# Approximate values from a learned model for known or invented materials

ML-r2SCAN meta-GGA run on tetragonal Be1 In2 N2 (No. 84) finished: Tr(κL)/3 of the isotopically pure material at room temperature (BTE, r2SCAN functional) = 11 W m-1 K-1
ML-r2SCAN+rVV10 run on cubic KMgCl3, at 300 K finished: lattice contribution to thermal conductivity in the isotopically pure limit = 1.7 W m-1 K-1
ML-r2SCAN meta-GGA run on trigonal Cs1 Hg2 Ru1 Se4 (No. 152), temperature: 300 finished: Tr(κL)/3 of the isotopically pure material at room temperature (BTE, r2SCAN functional) = 0.4 W m-1 K-1
ML-r2SCAN meta-GGA run on Zn2Sn2SbAs3 (C2) finished: Tr(κL)/3 of the isotopically pure material at room temperature (BTE, r2SCAN functional) = 13 W m-1 K-1
ML-r2SCAN+U+rVV10 run on Sr2CoSbO6 (I4/mmm), at 300 K finished: lattice contribution to thermal conductivity in the isotopically pure limit = 4 W m-1 K-1
ML-r2SCAN meta-GGA run on rhombohedral Ni1 S2 Sc1 (No. 166), at 300 K finished: lattice contribution to thermal conductivity in the isotopically pure limit = 4 W m-1 K-1
ML-r2SCAN meta-GGA run on rhombohedral Co2 Sn3 Te3 (No. 148) finished: Tr(κL)/3 of the isotopically pure material at room temperature (BTE, r2SCAN functional) = 6 W m-1 K-1
ML-r2SCAN+rVV10 run on Sr9Sn2B7P3O17 (P-1) finished: Tr(κL)/3 of the isotopically pure material at room temperature (BTE, r2SCAN functional) = 1.4 W m-1 K-1
ML-r2SCAN meta-GGA run on tetragonal Cu1 K5 O2 S1 (No. 123) finished: Tr(κL)/3 of the isotopically pure material at room temperature (BTE, r2SCAN functional) = 1.3 W m-1 K-1
ML-r2SCAN+U run on trigonal As2 Hg1 Mn1 O8 (No. 143), at 300 K finished: lattice contribution to thermal conductivity in the isotopically pure limit = 2.5 W m-1 K-1
ML-r2SCAN meta-GGA run on triclinic Ga1 In1 S1 Te3 Zn1 (No. 1), temperature: 300 finished: Tr(κL)/3 of the isotopically pure material at room temperature (BTE, r2SCAN functional) = 5 W m-1 K-1
ML-r2SCAN+rVV10 run on Hg2CdO3 (Fmmm), at 300 K finished: lattice contribution to thermal conductivity in the isotopically pure limit = 5 W m-1 K-1
ML-r2SCAN meta-GGA run on monoclinic Cd1 O3 Zn2 (No. 9) finished: Tr(κL)/3 of the isotopically pure material at room temperature (BTE, r2SCAN functional) = 11 W m-1 K-1
ML-r2SCAN+rVV10 run on orthorhombic Cd1 Cs1 Ho1 Te3 (No. 63), at 300 K finished: lattice contribution to thermal conductivity in the isotopically pure limit = 1.0 W m-1 K-1
ML-r2SCAN+rVV10 run on tetragonal Ge1 S2 (No. 122), at 300 K finished: lattice contribution to thermal conductivity in the isotopically pure limit = 7 W m-1 K-1
ML-r2SCAN meta-GGA run on Ag2CaSnS4 (I-42m) finished: Tr(κL)/3 of the isotopically pure material at room temperature (BTE, r2SCAN functional) = 0.6 W m-1 K-1
ML-r2SCAN meta-GGA run on rhombohedral As1 Ga1 Li5 Na3 S7 (No. 160), at 300 K finished: lattice contribution to thermal conductivity in the isotopically pure limit = 1.6 W m-1 K-1
ML-r2SCAN+rVV10 run on cubic In1 Na1 Se2 (No. 227) finished: Tr(κL)/3 of the isotopically pure material at room temperature (BTE, r2SCAN functional) = 1.8 W m-1 K-1
ML-r2SCAN+rVV10 run on rhombohedral Cs1 Pr1 S2 (No. 166), at 300 K finished: lattice contribution to thermal conductivity in the isotopically pure limit = 3 W m-1 K-1
ML-r2SCAN+U run on monoclinic Ni1 O8 Sn1 V2 (No. 11), at 300 K finished: lattice contribution to thermal conductivity in the isotopically pure limit = 7 W m-1 K-1
ML-r2SCAN+rVV10 run on orthorhombic Hf1 Ra1 Se3 (No. 62), temperature: 300 finished: Tr(κL)/3 of the isotopically pure material at room temperature (BTE, r2SCAN functional) = 1.3 W m-1 K-1
ML-r2SCAN meta-GGA run on Al2GeO4 (Ama2), at 300 K finished: lattice contribution to thermal conductivity in the isotopically pure limit = 11 W m-1 K-1
ML-r2SCAN+rVV10 run on CuBiSe2 (P-4m2), at 300 K finished: lattice contribution to thermal conductivity in the isotopically pure limit = 1.9 W m-1 K-1
ML-r2SCAN+U run on tetragonal Ge2 O6 Ti1 (No. 136), at 300 K finished: lattice contribution to thermal conductivity in the isotopically pure limit = 18 W m-1 K-1